Properties predicted by machine learning (not simulated directly):

Q: What does ML-r2SCAN+rVV10 give for the (010) surface of Cs8Sr3Mg8Bi4Sb6 (Aem2)?
A: The surface energy per unit area is 0.25 J m-2.

Task: estimate the ML-r²SCAN result for amorphous 49.7SiO2·40.4SrO·3.6Ta2O5·6.2TiO2 (remark: a learned potential made the glass).
Answer: formation energy E_f -3.13 eV per atom